Surrogate-model predictions for materials that may not exist (not simulated directly).

RuHg11Sc5O3 (Amm2) was studied in ML-r2SCAN, where its elastic modulus c44 equals 17 GPa.